rhombohedral CoHf3NiO9Zn [R-3, No. 148] by ML-r2SCAN+U and PBEsol+U → intensity of the strongest IR band 3116 km/mol
NaMgMnTiSi2O8F [P21/c] by ML-r2SCAN+U → energy by which FM order is favored over the best competing order -3 meV per magnetic atom
amorphous Ge30Te39Ga21S10 by ML-r2SCAN+rVV10 (remark: a learned potential made the glass) → ⟨CN⟩ 3.2
monoclinic Na3S6Th2Tl [C2/m, No. 12] by ML-r2SCAN+rVV10 shifted to the HSE06 gap → refractive-index anisotropy at 589 nm 0.193
La3Ir2Cu3 [Cmcm] by ML-DFT-r2SCAN → Im ε_inter at ħω = 1.25 eV 28.1
orthorhombic Mg2O4SrZn [Cmcm, No. 63] by ML-DFT-r2SCAN → elastic constant C66 69.9 GPa
trigonal As2S6Tl2Zr [P-3, No. 147], calculated at 300 K by ML-r2SCAN+rVV10 → median τ of heat-carrying phonons 1.76 ps
SnAgGa [Pmma] by ML-DFT-r2SCAN → αs (opaque sample) 21.8 %
Im-3m Nb(110) on P21/c La2Si2O7(011) by ML-r2SCAN+rVV10 → minimum atom–atom distance between film and substrate 2.15 angstrom
Fe5Cu3Pt3 [P4/mmm] by ML-DFT-r2SCAN → optical reflectivity R at 450 nm 57.8 %
orthorhombic CoO8SbSr4 [Cmmm, No. 65] by ML-r2SCAN+U → estimated band-gap deformation potential dE_g/d ln V -0.41 eV
monoclinic O2S2Tl2W [C2/m, No. 12] by ML-r2SCAN shifted to the HSE06 gap+SOC → refractive-index anisotropy at 589 nm 0.59
tetragonal Na2O10Si3Sm2 [I4/mmm, No. 139] by ML-DFT-HSE06 → electronic polarizability αe 20.4 Å³ per formula unit
triclinic As7F48NaRb7Ta [P-1, No. 2] by ML-DFT-r2SCAN → Frohlich constant for electrons 14.8
cubic Be13Gd [Fm-3c, No. 226] by ML-DFT-r2SCAN → ε′(633 nm) 3.5
monoclinic ordered LiGaTe1.5S0.5 [C2, No. 5] by ML-r2SCAN+rVV10 and r2SCAN → maximum e31,f of a clamped film 0.151 C/m2